Machine-learning estimates, not calculations

Calculations on P63/mmc Ru(0001) on I4/mcm TiSb2(101) with estimated r2SCAN+rVV10 yield a work of separation of 3.3 J m-2.
With estimated r2SCAN+rVV10, we obtain for iridium monosilicide (101)/fcc cobalt (110) a work of separation of 3.85 J m-2.
With estimated r2SCAN+rVV10, we obtain for α-W (110)/calcium metaantimonate (10-11) (remark: this method failed a lab check: work of separation) a work of separation of 2.74 J m-2.
Calculations on trinickel phosphide (110)/Cu$_{3}$Au (110) with estimated r2SCAN+rVV10 yield a work of separation of 2.78 J m-2.
With estimated r2SCAN+rVV10, we obtain for ruthenium aluminide (110)/copper dialuminide (211) a work of separation of 4.12 J m-2.
With estimated r2SCAN+rVV10, we obtain for V$_{8}$N (100)/silver gallium telluride (110) (remark: this method failed a lab check: work of separation) a work of separation of 2.59 J m-2.
With estimated r2SCAN+rVV10, we obtain for I4/mcm W2B(211) on P63/mmc Mg(10-10) a work of separation of 2.95 J m-2.
With estimated r2SCAN+rVV10, we obtain for LaMg$_{3}$ (111)/tantalum diboride (10-12) a work of separation of 2.85 J m-2.
With estimated r2SCAN+rVV10, we obtain for magnesium (10-11)/ditungsten carbide (010) a work of separation of 3.2 J m-2.
Calculations on YIr$_{2}$ (111)/silicon (100) with estimated r2SCAN+rVV10 (remark: this method failed a lab check: work of separation) yield a work of separation of 3.98 J m-2.
With estimated r2SCAN+rVV10, we obtain for BaAgSb (10-10)/cesium hexachlorostannate (110) a work of separation of 0.89 J m-2.
With estimated r2SCAN+rVV10, we obtain for iron (110)/calcium fluoride (110) (remark: this method failed a lab check: a work of adhesion's change between two substrates) a work of separation of 0.58 J m-2.
Calculations on silver (110)/Pt$_{2}$Ge (10-10) with estimated r2SCAN+rVV10 yield a work of separation of 2.39 J m-2.
With estimated r2SCAN+rVV10, we obtain for Pm-3m TbZn(111) on Cmc21 Si2N2O(010) (remark: this method failed a lab check: work of separation) a work of separation of 3.3 J m-2.
With estimated r2SCAN+rVV10, we obtain for Pnma Cr3C(001) on Fm-3m BaO(100) (remark: this method failed a lab check: work of separation) a work of separation of 1.53 J m-2.
With estimated r2SCAN+rVV10, we obtain for holmium monosulfide (100)/Ca$_{3}$SnO (110) (remark: this method failed a lab check: work of separation) a work of separation of 0.77 J m-2.